Estimated by a model fitted to DFT

When the N_S-Zn_Mo complex in 2H-MoS2 is calculated with ML-HSE06 (remark: shallow levels aren't counted), the depth of the 0/-1 level below the CBM is 1.25 eV.
We ran surrogate HSE06 on interstitial O and Al on the Hf sublattice on neighbouring sites in polar orthorhombic HfO2 (remark: shallow levels aren't counted) and found that its depth of the +1/0 level below the CBM is 4.73 eV.
We ran ML-predicted HSE06 on interstitial C in charge state 0 in ZrSiO4 [I41/amd] (zircon-type) and found that its migration barrier is 1.75 eV.
We ran estimated HSE06 on Sn substituting for Ce in the first coordination shell of Sc substituting for Ce in ceria (CeO2) (remark: shallow levels aren't counted) and found that its -1/-2 ionization level above the VBM is 3.34 eV.
We ran surrogate r2SCAN on the +2 state of Cd in interstitial configuration in orthorhombic Si2N2O and found that its diffusion barrier is 0.73 eV.
We ran ML-HSE06 on the Ta_C-V_Si complex in 4H-SiC (remark: shallow levels aren't counted) and found that its transition level above valence band (-2/-3) is 3.04 eV.
When a nearest-neighbor pair of a Fe interstitial and an extra, interstitial C atom in wurtzite AlN [P63mc] is calculated with estimated HSE06 (remark: shallow levels aren't counted), the ε(+1/0) − E_V is 2.84 eV.
We ran ML-hybrid DFT (HSE06) on a substitutional Sb dopant neighboring a vanadium interstitial defect in diamond cubic Si [Fd-3m, no. 227] and found that its pairing energy for Sb_Si^+1 + vanadium_i^0 ⇌ (Sb_Si-vanadium_i)^+1 (positive means attraction) is 0.15 eV.
We ran estimated HSE06 on the nearest-neighbour pair of substitutional Mg on the Al site and the B-on-Al substitution in sapphire (Al2O3) and found that its binding energy for B_Al(-2) + Mg_Al(-1) → B_Al–Mg_Al(-3) is -0.5 eV.
When a nearest-neighbor pair of a Sc atom occupying a Zr site and a Ca atom occupying a Zr site in Hf0.5Zr0.5O2 in hafnia's polar orthorhombic form, with Hf and Zr in alternate (001) planes is calculated with ML-estimated HSE06 (remark: shallow levels aren't counted), the transition level above valence band (0/-1) is 1 eV.
We ran surrogate HSE06 on the 1NN complex of Hf substituting for Sn with substitutional Mg on the Sn site in rutile SnO2 [P42/mnm] (remark: shallow levels aren't counted) and found that its CBM-referenced depth of ε(-1/-2) is 1.43 eV.
We ran ML-estimated HSE06 on a complex of K replacing an In atom and Sb at a Ga site in crystalline InGaZnO4, with Ga and Zn ordered in rows and found that its energy gain upon K_In(-1) + Sb_Ga(+2) → K_In–Sb_Ga(+1) is 0.72 eV.